Calculated results with some random noise added

compound & space group & system & functional & remark & result \\
\hline
monoclinic HfO$_{2}$ & P2$_{1}$/c & calcium–carbon defect pair (Ca$_\text{Hf}$–C$_\text{O}$) & approximate HSE06 & - & association energy (positive = bound) for C$_\text{O}^{4+}$ + Ca$_\text{Hf}^{2-}$ ⇌ (C$_\text{O}$–Ca$_\text{Hf}$)$^{2+}$ 2.73 eV \\
β-Si$_{3}$N$_{4}$ & - & vacancy–aluminum defect pair (v$_\text{N}$–Al$_\text{Si}$) & approximate HSE06 & - & association energy (positive = bound) for Al$_\text{Si}^{1-}$ + v$_\text{N}^{0}$ ⇌ (Al$_\text{Si}$–v$_\text{N}$)$^{1-}$ 0.33 eV \\
InGaZnO$_{4}$ & P2/m & fluorine–aluminum defect pair (F$_\text{O}$–Al$_\text{Ga}$), atomically ordered alloy & approximate HSE06 & - & association energy (positive = bound) for neutral defects 0.33 eV \\
beta-Ga$_{2}$O$_{3}$ & C2/m & vacancy–zirconium defect pair (v$_\text{Ga}$–Zr$_\text{Ga}$) & approximate HSE06 & Zr_Ga–v_Ga(+2) can rearrange into a lower defect; the host may rearrange around Zr_Ga–v_Ga(+2); Zr_Ga–v_Ga can rearrange into a lower defect; v_Ga(+1) can rearrange into a lower defect; the host may rearrange around v_Ga(+1); v_Ga can rearrange into a lower defect & association energy (positive = bound) for Zr$_\text{Ga}^{1+}$ + v$_\text{Ga}^{1+}$ ⇌ (Zr$_\text{Ga}$–v$_\text{Ga}$)$^{2+}$ -0.39 eV \\